Estimates for ideal, clean interfaces

According to estimated r²SCAN+rVV10, the CaCd2P2(10-11)/CaMg2As2(10-11) interface has a work of separation of 1.4 J/m².
At the estimated r²SCAN+rVV10 level, Pnma Nb2C(100) on Fm-3m TaN(100) shows a work of separation of 3.6 J/m².
At the estimated r²SCAN+rVV10 level, I4/mmm Y2BiO2(001) on R-3m BaSiF6(11-20) (remark: this method failed a lab check: work of separation) shows a work of separation of 0.7 J/m².
According to estimated r²SCAN+rVV10, a film of V(110) on N-ended Ta2N(0001) (ε-Fe2N structure) (remark: this method has passed no lab check, and failed one on pairs that react) has a work of separation of 5.5 J/m².
At the estimated r²SCAN+rVV10 level, P-6m2 MoC(10-10) on R-3 La4Ti3O12(0001) (remark: this method failed a lab check: work of separation) shows a work of separation of 0.8 J/m².
At the estimated r²SCAN+rVV10 level, the Au(110)/ScF3(100) interface (remark: this method failed a lab check: work of separation) shows a work of separation of 0.4 J/m².
According to estimated r²SCAN+rVV10, the PtSb(10-10)/Ba2ZnO3(001) interface (remark: this method failed a lab check: work of separation) has a work of separation of 0.8 J/m².
According to estimated r²SCAN+rVV10, the FeAl3Si2(100)/LuNiSb(100) interface (remark: this method failed a lab check: work of separation) has a work of separation of 2.1 J/m².